Estimates, from a fitted model

Columns: ML-estimated thermal conductivity [W/(m K)]; ML-estimated volume per atom [Å³]; ML-estimated heat of formation [eV per atom]
NaEuSe2: 1.90 26.2 -1.8
LiErS2: 3.01 20.3 -2.1
Ni2Sn: 29.7 13.53 -0.23
Tm3V3P4: 5.3 17.19 -1.2
Al5Sm3O12 [Ia-3d]: 8.6 11.12 -3.6
Bi1.96Sb0.04Se3: 1.03 28.3 -0.28
HTaO2: 14.2 9.38 -2.0
Cu0.45Ag0.5As0.9Sb0.1Te2: 0.69 25.7 -0.07
Tl2Mn3MgO8: 2.66 12.12 -1.8
lithium aluminum disulfide: 10.4 19.69 -1.5
Al16Se21O3: 1.84 24.5 -1.3
Ca2Ge0.4Si0.6 [Fm-3m]: 1.28 28.2 -0.61
PdGdLiO3 [C2/m]: 3.56 12.37 -2.3
Lu(InO2)3: 9.0 13.21 -2.4
ZrLi2SeO6 [R3]: 3.66 10.47 -2.2
CoPdSb: 17.6 15.76 -0.31
MnAsS3: 2.80 21.2 -0.53
Fe1.962V0.0205P0.0023O3: 9.5 10.15 -1.7
Cu3GeO5: 5.6 11.35 -1.2
Dy2Cs3I6Cl3: 0.408 41.2 -2.0
Al3TmSb4: 5.7 28.2 -0.44
RbHg2F5 [I4/mcm]: 0.80 17.23 -1.9
PrAlS: 13.1 22.4 -1.6
SnSe3 [P-421m]: 1.37 26.4 -0.34
lanthanum dysprosium oxide: 2.30 15.28 -3.8
ZnTe3P: 1.24 28.5 -0.18
Hg2CsCl5: 0.372 30.5 -1.2
CuCsSBr2: 0.478 30.7 -1.0
Cd0.6Zn0.4Cr2Se4: 2.61 21.6 -0.74
Ca0.89Sr0.11F2: 5.0 13.77 -4.2
Bi2Co3Se2: 1.22 18.86 -0.18
Cd2Si0.1Ge0.9: 4.00 22.7 0.01